Output of a DFT surrogate for possibly hypothetical materials.

We ran ML-r²SCAN+rVV10 on a Rh(001)/Ti2N(110) (anti-rutile structure) stack (remark: this method failed a lab check) and found that its work of separation is 4.88 J/m².

We ran ML-r²SCAN+rVV10 on a Zn(0001)/C-terminated MoC(0001) (tungsten carbide structure) stack (remark: this method failed a lab check) and found that its work of separation is 2.71 J/m².

We ran ML-r²SCAN+rVV10 on a Ce(001)/La-terminated La2SiO5(010) (X1 oxyorthosilicate structure) stack (remark: this method failed a lab check) and found that its work of separation is 1.33 J/m².

When a K(110)/ZrN(110) (rock salt structure) stack is calculated with ML-r²SCAN+rVV10 (remark: this method failed a lab check), the work of separation is 1.10 J/m².

We ran ML-r²SCAN+rVV10 on a CuAu(101)/ZrSiO4(100) (zircon structure) stack (remark: this method failed a lab check) and found that its work of separation is 0.75 J/m².

When an In(101)/ZnWO4(010) (wolframite structure) stack is calculated with ML-r²SCAN+rVV10 (remark: this method failed a lab check), the work of separation is 0.48 J/m².

When an Ir(111)/VC(001) (rock salt structure) stack is calculated with ML-r²SCAN+rVV10 (remark: this method failed a lab check), the work of separation is 3.33 J/m².

When a Sn(100)/Ti2N(110) (anti-rutile structure) stack is calculated with ML-r²SCAN+rVV10 (remark: this method failed a lab check), the work of separation is 2.71 J/m².

We ran ML-r²SCAN+rVV10 on a TiN(001)/ZrO2(001) (tetragonal zirconia structure) stack (remark: this method failed a lab check) and found that its work of separation is 1.19 J/m².

When a Ce(001)/Ta-terminated TaN(10−12) (tungsten carbide structure) stack is calculated with ML-r²SCAN+rVV10 (remark: this method failed a lab check), the work of separation is 3.32 J/m².

When a CuZn(110)/NaF(001) (rock salt structure) stack is calculated with ML-r²SCAN+rVV10 (remark: this method failed a lab check), the work of separation is 0.32 J/m².

We ran ML-r²SCAN+rVV10 on a CoAl(110)/Pd2Si(10−11) (Fe2P structure) stack (remark: this method failed a lab check) and found that its work of separation is 2.97 J/m².